Compound, Space group, System, Method, Remark, Result
La2Pt3Ge4Si, "P-4m2, no. 115", -, ML-r2SCAN, -, plasma frequency 3.94 eV
LaIr5 on AlN(0001), -, -, ML-r2SCAN with HSE06 band edges, this method failed a lab check, electron barrier 3.01 eV
Hf3Ta2Si6S, Pmmn, -, ML-r2SCAN, -, bulk modulus 160 GPa
La2YAg2 intermetallic, "P4/mbm, no. 127", (100) surface, ML-r2SCAN, -, work function 3.09 eV
La7Si32HgO8, "Imm2, no. 44", -, ML-r2SCAN, -, resistivity at 300 K 53 μΩ cm
ordered Ga0.75Al0.25As, "P-43m, no. 215", point defect V_As, ML-HSE06, further charges may be stable, transition level above valence band (+1/0) 0.90 eV
In2GeSe5, "Pnma, no. 62", -, ML-r2SCAN+rVV10, -, energy of formation -0.50 eV per atom
cadmium tin telluride Cd2SnTe3, "R3m, no. 160", -, ML-r2SCAN, -, electronic permittivity by r2SCAN 11.2
barium scandium oxide Ba3Sc2O7, "I4/mmm, no. 139", -, ML-HSE06, -, predicted band gap 0.00 eV
Y3P2Te, "Immm, no. 71", -, ML-r2SCAN, -, resistivity at 300 K 19.9 μΩ cm
Li7Zr2O9, Cm, (11-1) surface, ML-r2SCAN, -, ionization potential 5.12 eV
Cu3Al intermetallic, "Pm-3m, no. 221", "vacancy-mediated Cu self-diffusion, path: the easiest", ML-r2SCAN on a learned potential's paths, -, migration barrier 0.76 eV
barium bismuth oxide Ba3Bi2O6, "P-1, no. 2", -, ML-r2SCAN+rVV10, -, energy of formation -2.28 eV per atom
AgMg(110) on Ni2Si(101) (Co2Si structure), -, -, ML-r2SCAN+rVV10, this method failed a lab check, work of separation 2.62 J/m²
RuAl(110) on ZnGa2O4(001) (spinel structure), -, -, ML-r2SCAN+rVV10 with HSE06 band edges, -, electron barrier 0.77 eV
Zn2TiON2, Cmc21, "neutral N vacancy, N-rich", ML-r2SCAN, -, defect formation energy 3.27 eV